Machine-learning estimates, not calculations

With estimated HSE06, we obtain for the Si-on-La substitution and a single Br atom replacing O on neighbouring sites in hexagonal La2O3 (remark: shallow levels aren't counted) a ε(+2/0) referenced to the valence band edge of 4.45 eV.

Calculations on Zn on Ga's site next to interstitial Ni in zinc-blende GaAs (F-43m) with ML-estimated HSE06 yield a pair binding energy at total charge +1 of 0.81 eV.

With surrogate HSE06, we obtain for the nearest-neighbour configuration of the Ti-on-Hf substitution and interstitial H in polar orthorhombic HfO2 a fixed-charge binding energy (q = +2) of 0.15 eV.

Calculations on the +1 state of interstitial Ni in SiC (F-43m) (3C) with ML-r2SCAN yield a long-range migration barrier of 1.85 eV.

With ML-predicted HSE06, we obtain for the Ag-on-In substitution next to the Cd-on-Zn substitution in crystalline InGaZnO4, with Ga and Zn ordered in rows a binding energy (attraction positive) for Ag_In(-1) + Cd_Zn(0) → Ag_In–Cd_Zn(-1) of 0.12 eV.

With ML-HSE06, we obtain for a nearest-neighbor pair of a vacant oxygen site and a silver atom occupying a silicon site in α-quartz SiO2 (remark: shallow levels aren't counted) a transition level below conduction band (+1/-1) of 5.32 eV.

Calculations on the Te-on-O substitution next to the Y_Ga substitutional defect in β-Ga2O3 (C2/m) with ML-HSE06 yield a binding energy (positive if they attract) (between neutral defects) of -0.08 eV.

Calculations on vacancy-mediated Se_Si (V_Si partner) in orthorhombic NiSi with ML-estimated r2SCAN yield an activation energy for migration of 1.65 eV.

Calculations on a titanium interstitial beside a beryllium interstitial in anatase TiO2 with estimated HSE06 (remark: shallow levels aren't counted) yield a depth of the +4/+2 level below the CBM of 0.07 eV.

With ML-estimated HSE06, we obtain for the Be_C-Co_i complex in diamond (C) a binding energy associated with Be_C(-1) + Co_i(+1) → Be_C–Co_i(0) of 2.93 eV.

With ML-HSE06, we obtain for the Si_Al-K_i complex in α-Al2O3 (remark: shallow levels aren't counted) a location of ε(0/-2) above the valence band edge of 7.27 eV.

With estimated HSE06, we obtain for the Sn_B-H_i complex in cubic BAs (F-43m) (remark: shallow levels aren't counted) a charge transition level (+1/0) below the conduction band minimum of 1.53 eV.

Calculations on a complex of a C_i interstitial and a Li atom at an interstitial site in wurtzite AlN with ML-HSE06 (remark: shallow levels aren't counted) yield a +3/+2 thermodynamic level (from VBM) of 1.05 eV.

With ML-estimated HSE06, we obtain for the nearest-neighbour pair of a single Lu atom replacing Ga and the Y_Ga substitutional defect in wurtzite GaN (P63mc) a stabilization energy of the pair in Lu_Ga(0) + Y_Ga(0) → Lu_Ga–Y_Ga(0) of -0.07 eV.

With ML-HSE06, we obtain for a nearest-neighbor pair of interstitial K and an Au_Si substitution in silicon (remark: shallow levels aren't counted) a ε(+1/0) − E_V of 0.27 eV.

With ML-HSE06, we obtain for the O_S substitutional defect adjacent to one Na atom in place of a host W atom in bulk 2H-WS2 (remark: shallow levels aren't counted) a transition level above valence band (0/-1) of 0.06 eV.

Calculations on C in place of one O atom next to a Cr interstitial in cuprite Cu2O with surrogate HSE06 (remark: shallow levels aren't counted) yield a +2/+1 level below the conduction band minimum of 1.97 eV.

With ML-predicted HSE06, we obtain for Fe on In's site next to Na on In's site in zinc-blende InP (remark: shallow levels aren't counted) a 0/-1 transition level relative to the CBM (downward) of 1.11 eV.

With ML-HSE06, we obtain for one F atom in place of a host O atom immediately neighbouring substitutional Ti on the Si site in Si2N2O (Cmc21) a binding energy associated with F_O(-1) + Ti_Si(-1) → F_O–Ti_Si(-2) of 0.05 eV.

Calculations on a V_O vacancy paired with a N atom at an interstitial site in baddeleyite (ZrO2) with estimated HSE06 yield an association energy for v_O(+2) + N_i(-1) → v_O–N_i(+1) of 2.09 eV.

Calculations on Cd on Y's site next to interstitial Mn in bixbyite Y2O3 with surrogate HSE06 (remark: shallow levels aren't counted) yield a ε(0/-1) referenced to the valence band edge of 4.06 eV.

With surrogate r2SCAN, we obtain for B in interstitial configuration with charge 0 in GeO2 (P3121) (α-quartz) a migration enthalpy of 2.08 eV.

Calculations on Al replacing a Ge atom paired with a C_i interstitial in germanium with ML-HSE06 yield a binding energy associated with Al_Ge(-1) + C_i(+1) + h⁺ → Al_Ge–C_i(+1) of 0.98 eV.

With surrogate HSE06, we obtain for the nearest-neighbour pair of Lu occupying one Si site and a single Be interstitial in β-Si3N4 a defect-pair binding energy for Lu_Si(-1) + Be_i(0) → Lu_Si–Be_i(-1) of 0.55 eV.